Formula  Symmetry  Case  Method  Remark  Transition level above valence band (+1/0) [eV]
SrCaO2  Pnma  Ca on Sr's site  ML-r2SCAN with HSE06 band edges  further charges may be stable  0.53
tetragonal As2O5  -  Se-for-As substitution  ML-DD-RSH-CAM  further charges may be stable  4.23
Cd(AsF6)F  P-1, #2  F interstitial  ML-HSE06  further charges may be stable  1.20
InGaAlSb3  Imm2, #44  Ti-for-Al substitution  ML-HSE06  further charges may be stable  0.01
LiThF5  I41/a, #88  Cl-for-Li substitution  ML-HSE06  further charges may be stable  3.60
Ag3BO3  R-3c, #167  Ca-for-Ag substitution  ML-r2SCAN with HSE06 band edges  further charges may be stable  2.06
ordered Sn0.5Ge0.5O2  I41/amd, #141  O interstitial  ML-r2SCAN with HSE06 band edges  further charges may be stable  1.27
Ba3Ge2As4  C2/c, #15  S-for-As substitution  ML-HSE06  further charges may be stable  1.13
Cd2Sn2AsP3  C2  Dy on Cd's site  ML-HSE06  further charges may be stable; 4f levels left out  0.98
BaMg2Bi2  C2/m  Mg vacancy  ML-DD-RSH-CAM  further charges may be stable  0.01
AlNbO4  P-1, #2  W-for-Nb substitution  ML-HSE06  further charges may be stable  4.00
HgRh2Se4  Fd-3m, #227  F-for-Se substitution  ML-r2SCAN with HSE06 band edges  further charges may be stable  0.90
ordered In0.75Ga0.25N  P-43m, #215  antisite N on the Ga sublattice  ML-r2SCAN with HSE06 band edges  further charges may be stable  1.06
Mg2Ge2AsP3  C2  Ge vacancy  ML-r2SCAN with HSE06 band edges  further charges may be stable  0.39
Al3Ag3Sn2Ge6P9  I-43m  P on Sn's site  ML-DD-RSH-CAM  further charges may be stable  0.43
Si  Fd-3m, #227  substitutional As  ML-r2SCAN  further charges may be stable  1.08